Machine-learning estimates for materials that may not exist:

ML-r2SCAN+rVV10 with HSE06 band edges predicts that I4/mcm TlInSe2(100) on F-43m BAs(111)B has a valence offset (film less substrate) of -0.7 eV. ML-r2SCAN+rVV10 with HSE06 band edges gives Fm-3m NaCl(100) on Fm-3m TbN(100) (remark: 4f levels left out) a valence offset (film less substrate) of -4.0 eV. ML-r2SCAN+rVV10 with HSE06 band edges gives P-4m2 AlInAs<sub>2</sub>(001) [zincblende (100)] deposited on Pmn2<sub>1</sub> Cu<sub>3</sub>AsS<sub>4</sub>(010) a valence offset (film less substrate) of 0.3 eV. ML-r2SCAN+rVV10 with HSE06 band edges predicts that I4/mmm Sr<sub>2</sub>TiO<sub>4</sub>(110) deposited on Ima2 Ca<sub>2</sub>Al<sub>2</sub>O<sub>5</sub>(010) has a valence offset (film less substrate) of -0.1 eV. ML-r2SCAN+rVV10 with HSE06 band edges gives Fm-3m YN(100) deposited on Pa-3 SrN<sub>2</sub>O<sub>6</sub>(111) a valence offset (film less substrate) of 4.9 eV. ML-r2SCAN+rVV10 with HSE06 band edges gives Pm-3m K<sub>3</sub>AuO(110) deposited on P-4m2 Si<sub>3</sub>Ge(110) [diamond structure (100)] a valence offset (film less substrate) of -0.9 eV. ML-r2SCAN+rVV10 with HSE06 band edges predicts that Fm-3m KCl(100) deposited on Pm-3m Ca<sub>3</sub>SnO(100) has a valence offset (film less substrate) of -6.5 eV. ML-r2SCAN+rVV10 with HSE06 band edges predicts that Imma BaPbO<sub>3</sub>(121) deposited on Pm-3m BaSnO<sub>3</sub>(100) has a valence offset (film less substrate) of 0.7 eV. ML-r2SCAN+rVV10 with HSE06 band edges predicts that Fm-3m SrS(100) deposited on F-43m ZnSe(110) has a valence offset (film less substrate) of -0.3 eV. ML-r2SCAN+rVV10 with HSE06 band edges predicts that Fm-3m LiF(100) deposited on P-4m2 InGaSb<sub>2</sub>(100) [zincblende (110)] has a valence offset (film less substrate) of -5.3 eV. ML-r2SCAN+rVV10 with HSE06 band edges gives P2/c MgWO4(110) on Aea2 Si2CN4(100) a valence offset (film less substrate) of -1.8 eV. ML-r2SCAN+rVV10 with HSE06 band edges gives P2<sub>1</sub>2<sub>1</sub>2<sub>1</sub> Ag<sub>2</sub>GeO<sub>3</sub>(001) deposited on F-43m GaAs(110) a valence offset (film less substrate) of -0.9 eV. ML-r2SCAN+rVV10 with HSE06 band edges gives R-3m AgScO<sub>2</sub>(01-12) deposited on C2/m Ga<sub>2</sub>O<sub>3</sub>(100) a valence offset (film less substrate) of 1.6 eV. ML-r2SCAN+rVV10 with HSE06 band edges predicts that R-3m YOF(0001) on Pm-3m SrTiO3(100), fit 2 has a valence offset (film less substrate) of -0.5 eV. ML-r2SCAN+rVV10 with HSE06 band edges gives C2/c CaAl<sub>4</sub>O<sub>7</sub>(100) deposited on Fm-3m CdF<sub>2</sub>(111) a valence offset (film less substrate) of 2.1 eV. ML-r2SCAN+rVV10 with HSE06 band edges predicts that P4<sub>2</sub>/mnm SnO<sub>2</sub>(100) deposited on I4<sub>1</sub>/amd ZrSiO<sub>4</sub>(110) has a valence offset (film less substrate) of 0.2 eV. ML-r2SCAN+rVV10 with HSE06 band edges gives Pnma La<sub>2</sub>TiO<sub>5</sub>(001) deposited on Pbam Pb<sub>3</sub>O<sub>4</sub>(110) a valence offset (film less substrate) of -1.0 eV. ML-r2SCAN+rVV10 with HSE06 band edges predicts that F-43m ZnS(110) deposited on P2<sub>1</sub>/m ZrS<sub>3</sub>(001) has a valence offset (film less substrate) of 0.1 eV. ML-r2SCAN+rVV10 with HSE06 band edges predicts that I-42m Cu<sub>2</sub>ZnGeSe<sub>4</sub>(103) deposited on P6<sub>3</sub>/mmc WSe<sub>2</sub>(0001) has a valence offset (film less substrate) of -0.1 eV. ML-r2SCAN+rVV10 with HSE06 band edges predicts that Fm-3m PbTe(110) deposited on P6<sub>3</sub>mc ZnS(10-10) [4H polytype] has a valence offset (film less substrate) of 1.3 eV. ML-r2SCAN+rVV10 with HSE06 band edges predicts that P63mc AlN(11-20) on Fd-3m Si(110), fit 2 has a valence offset (film less substrate) of -2.9 eV. ML-r2SCAN+rVV10 with HSE06 band edges predicts that P-3m1 MgBr<sub>2</sub>(0001) deposited on Pm-3m BaSnO<sub>3</sub>(100) has a valence offset (film less substrate) of -1.4 eV. ML-r2SCAN+rVV10 with HSE06 band edges gives Fm-3m MgO(100) deposited on R-3m RbDyO<sub>2</sub>(0001) (remark: 4f levels left out) a valence offset (film less substrate) of -4.1 eV. ML-r2SCAN+rVV10 with HSE06 band edges gives P-42<sub>1</sub>m BaTe<sub>3</sub>(001) deposited on I-42m Zr<sub>3</sub>GeO<sub>8</sub>(103) a valence offset (film less substrate) of 2.5 eV. ML-r2SCAN+rVV10 with HSE06 band edges gives P-4m2 InGaSb<sub>2</sub>(001) [zincblende (100)] deposited on Fm-3m NaCl(110) a valence offset (film less substrate) of 4.2 eV. ML-r2SCAN+rVV10 with HSE06 band edges predicts that R-3c Cr2O3(0001) on I4/mmm Ba2SnO4(001), fit 2 has a valence offset (film less substrate) of 0.4 eV. ML-r2SCAN+rVV10 with HSE06 band edges predicts that Pnma Sr<sub>3</sub>GeO(001) deposited on P2/c MgWO<sub>4</sub>(110), lattice match 2 has a valence offset (film less substrate) of 4.7 eV. ML-r2SCAN+rVV10 with HSE06 band edges gives Fm-3m LiH(100) deposited on P3<sub>2</sub>21 SiO<sub>2</sub>(10-10) a valence offset (film less substrate) of 2.8 eV. ML-r2SCAN+rVV10 with HSE06 band edges gives I4/mmm Ba<sub>4</sub>As<sub>2</sub>O(110) deposited on I4/mcm TlInSe<sub>2</sub>(100) a valence offset (film less substrate) of 1.2 eV. ML-r2SCAN+rVV10 with HSE06 band edges gives P2<sub>1</sub>2<sub>1</sub>2<sub>1</sub> BaSiO<sub>3</sub>(001) deposited on P-3m1 Sm<sub>2</sub>O<sub>2</sub>S(0001) (remark: 4f levels left out) a valence offset (film less substrate) of -1.9 eV. ML-r2SCAN+rVV10 with HSE06 band edges predicts that Pm-3m CsCl(100) on Fm-3m SrO(100) has a valence offset (film less substrate) of -2.5 eV. ML-r2SCAN+rVV10 with HSE06 band edges predicts that I4/mmm Ca<sub>4</sub>P<sub>2</sub>O(001) deposited on F-43m TiPtGe(110), lattice match 2 has a valence offset (film less substrate) of -1.1 eV.